Machine-learned estimates follow: all values approximate what the named method would give, and none is a calculation or measurement. Some random noise has been added.

As for one zinc atom in an interstitial position attached to the P3V complex in Si, the trapping energy (energy released when the neutral cluster binds one more neutral interstitial) with ML-estimated HSE comes out at 5.1 eV.
Method: ML-estimated HSE; property: pairing energy (neutral pair from neutral constituents, isolated defects minus complex); structure: the Be(Si)–Nb(Si) pair in diamond cubic silicon (Fd-3m, cubic); value: 1.81 eV.
Applied to ζ-Fe2N-type W2C(101) coated with RuAl(110), with oxygen at 4.7 atoms per nm² at the boundary (remark: this method has passed no lab check, and failed one on pairs that react), ML-estimated r2SCAN+rVV10 gives the work of adhesion (energy per area to part the interface into relaxed surfaces, leaving the impurity where the energy is lower) as 2.18 J m-2.
The value we adopt for the ML-estimated r²SCAN bulk-to-interface segregation energy of an interstitial fluorine atom at the interface of Mg on SiGe(001) (remark: an idealized interface) is -2.8 eV.
Applied to a Ni atom occupying a Zn lattice site adjacent to Li in an interstitial position (Ni_Zn–Liᵢ) in cubic zinc telluride (F4̄3m), ML-estimated HSE gives the E_bind (neutral pair from neutral constituents, positive if bound) as 1.03 eV.
With ML-estimated HSE, the association energy (positive means attraction) for neutral defects for the Tiᵢ–Sr_Be center in bromellite (BeO) is 0.75 eV.
System: Nb(110)/β-YF3-type YF3(010) with carbon at 0.75 monolayer coverage between film and substrate (remark: not checked against measurements); functional: ML-estimated r²SCAN; work of adhesion (energy per area to part the interface into relaxed surfaces, leaving the impurity where the energy is lower): 0.3 J m-2.
The ML-estimated HSE number for the pairing energy (positive = bound) for neutral pair from neutral constituents of a Mn interstitial adjacent to a Bi substitutional on O in zircon-type hafnium(IV) silicate is 3.60 eV.
In ML-estimated HSE, the association energy for neutral defects (positive = bound) associated with the P-Li pair (P(Si)–Li(i)) in zinc-blende SiGe (an ordered alloy) is 0.5 eV.
In this work, the binding energy (neutral defects, positive if bound) for a nearest-neighbor In_Si–Agᵢ pair in Si-I at the ML-estimated HSE level is about 1.6 eV.
This section concerns a defect pair of an interstitial Au atom and an interstitial Ni atom (Au_i–Ni_i) in zincblende Si0.5Ge0.5 (compositionally ordered alloy), whose binding energy (positive if they attract) (between neutral defects) in ML-estimated HSE is about 1.1 eV.
